Compound & Space group & Method & Highest plasma frequency ωp in any direction [eV] \\
\hline
In4RhPt2Zn & R-3m & ML-r2SCAN & 6.4 \\
PtIrTe4 & P2/m & ML-r2SCAN & 4.5 \\
TiFeCo2P2 & Pmc21 & ML-r2SCAN & 1.1 \\
Ca3ZnGa & Cmcm & ML-r2SCAN & 4.1 \\
FeZnAl2 & P4/mmm & ML-r2SCAN & 4.7 \\
RbHf4N5 & P-6m2 & ML-r2SCAN & 4.4 \\
Pd13Au3 & Amm2 & ML-r2SCAN & 5.3 \\
V7FeCu35 & Fmm2 & ML-r2SCAN & 2.9 \\
Sc2Si & P4/nmm & ML-r2SCAN & 2.6 \\
NbCuSb & I4/mmm & ML-r2SCAN & 4.9 \\
Y4SiAs2Te & I-4m2 & ML-r2SCAN & 2.0 \\
Sc3Pd2Mg7 & R-3m & ML-r2SCAN & 4.1 \\